Crystal, Symmetry, System, Method, Remark, Result
monoclinic Nb2LiO4N, P2_1/c, -, "ML-r2SCAN, quasi-harmonic to first order", -, r2SCAN-calculated average linear thermal expansivity at room temperature 9.3 10⁻⁶/K
tetragonal BeCu2O2, I4_1/acd, -, ML-hybrid DFT (HSE06), -, ion-clamped dielectric constant 4.68
orthorhombic TiHfAs2Te2, Pmmm, -, ML-r2SCAN+rVV10, -, predicted bandgap energy 0.00 eV
ScZr2Ga6, P6/mmm, (20-21) surface, ML-DFT (r2SCAN), -, specific surface energy 1.20 J m-2
orthorhombic RbZnH2Pt, Pbcm, -, ML-r2SCANh, -, predicted bandgap energy 1.14 eV
"amorphous Pb–Ti–O (24.5 at.% Pb, 17 at.% Ti and 58.5 at.% O)", -, -, ML-r2SCAN+rVV10, a learned potential made the glass, formation energy -2.30 eV atom⁻¹
hexagonal NbSe2(0001)/cubic SrF2(111) stack, -, -, ML-r2SCAN+rVV10, this method failed a lab check, work of separation (WoS) 0.28 J m-2
monoclinic Hf3SiS8, C2/m, -, ML-r2SCAN+rVV10, -, compression modulus 32.5 GPa
tetragonal Sb3Ni4Pd8In, I4/mmm, -, ML-DFT (r2SCAN), -, modulus of rigidity (G) 50 GPa
"amorphous La–Al–Ba–O (19.3 at.% La, 12.6 at.% Al, 10.1 at.% Ba and 58 at.% O)", -, -, ML-r2SCAN+rVV10, a learned potential made the glass, Young's modulus (Y) 68 GPa
monoclinic Sr3Bi2Sb4O16, C2/c, "(21-1) face, from the bulk band edges", ML-DFT (r2SCAN), -, E_vac − E_VBM 6.43 eV
tetragonal Ag6Al4TaCa15, I4mm, -, ML-DFT (r2SCAN), -, formation enthalpy -0.16 eV atom⁻¹